crystal  functional  remark  formation energy [eV/atom]
glassy Mg-Si-Sr-O (cation ratio Mg:Si:Sr = 39:36:25)  ML-r²SCAN  a learned potential made the glass  -3.1
amorphous Mo52Si48 oxide  ML-r²SCAN  a learned potential made the glass  -2.5
amorphous Ag40Si39Mg21 oxide  ML-r²SCAN  a learned potential made the glass  -2.3
glassy Si/Sc-doped Al2O3 (12 cation % Si and 4 cation % Sc)  ML-r²SCAN  a learned potential made the glass  -3.1
amorphous Si54Ta46 oxynitride with 19% N  ML-r²SCAN  a learned potential made the glass  -2.5
amorphous Si49La41Mg10 oxide  ML-r²SCAN  a learned potential made the glass  -3.3
amorphous Si61Sr39 oxide  ML-r²SCAN  a learned potential made the glass  -3.1
glassy Si25.1Y9.9Ti3O43.3N18.6  ML-r²SCAN  a learned potential made the glass  -2.6
amorphous Si83Mg17 oxynitride with 8% N  ML-r²SCAN  a learned potential made the glass  -2.7
glassy (Al0.7Sc0.3)2O3  ML-r²SCAN  a learned potential made the glass  -3.3
amorphous Sb35Y35Sr30 oxide  ML-r²SCAN  a learned potential made the glass  -2.9
glassy germanium-arsenic-antimony-selenium-sulfur (19 at.% Ge, 22 at.% As, 9 at.% Sb, 11 at.% Se and 39 at.% S)  ML-r2SCAN+D3  a learned potential made the glass  -0.1
glassy Si20.7Al16.3Y3.2O38.3N21.5  ML-r²SCAN  a learned potential made the glass  -2.3
glassy silicon-arsenic-tellurium-selenium (19 at.% Si, 15 at.% As, 40 at.% Te and 26 at.% Se)  ML-r2SCAN+D3  a learned potential made the glass  -0.1
glassy germanium-silicon-tellurium-selenium (22 at.% Ge, 8 at.% Si, 37 at.% Te and 33 at.% Se)  ML-r2SCAN+D3  a learned potential made the glass  -0.1
glassy Si-Y-Al-O (cation ratio Si:Y:Al = 46:41:13)  ML-r²SCAN  a learned potential made the glass  -3.3
amorphous Si59Sc33Ho8 oxide  ML-r²SCAN  a learned potential made the glass  -3.2
glassy Al-Si-La-O (cation ratio Al:Si:La = 43:33:24)  ML-r²SCAN  a learned potential made the glass  -3.2
glassy silicon-arsenic-sulfur (49 at.% Si, 20 at.% As and 31 at.% S)  ML-r2SCAN+D3  a learned potential made the glass  -0.3
glassy germanium-arsenic-sulfur (73 at.% Ge, 21 at.% As and 6 at.% S)  ML-r2SCAN+D3  a learned potential made the glass  0.0
glassy germanium-arsenic-tellurium (16 at.% Ge, 38 at.% As and 46 at.% Te)  ML-r2SCAN+D3  a learned potential made the glass  0.1
glassy arsenic-tellurium-selenium (16 at.% As, 44 at.% Te and 40 at.% Se)  ML-r2SCAN+D3  a learned potential made the glass  0.1
glassy Si22.5Mg13.7Ta1.9O58.8N3.1  ML-r²SCAN  a learned potential made the glass  -2.8
glassy Si32.5Sc5.3O40.4N21.8  ML-r²SCAN  a learned potential made the glass  -2.3
glassy gallium-germanium-selenium (4 at.% Ga, 31 at.% Ge and 65 at.% Se)  ML-r2SCAN+D3  a learned potential made the glass  -0.2
amorphous S98Sc2 oxynitride with 8% N  ML-r²SCAN  a learned potential made the glass  -1.9
glassy gallium-germanium-arsenic (47 at.% Ga, 30 at.% Ge and 23 at.% As)  ML-r2SCAN+D3  a learned potential made the glass  -0.3
amorphous Au79As21 oxide  ML-r²SCAN  a learned potential made the glass  -1.3
amorphous Se71Ga29  ML-r2SCAN+D3  a learned potential made the glass  -0.4
glassy arsenic-sulfur (13 at.% As and 87 at.% S)  ML-r2SCAN+D3  a learned potential made the glass  0.0
amorphous Si80Y10Al10 oxynitride with 11% N  ML-r²SCAN  a learned potential made the glass  -2.8
amorphous Si56Al44 oxide  ML-r²SCAN  a learned potential made the glass  -3.0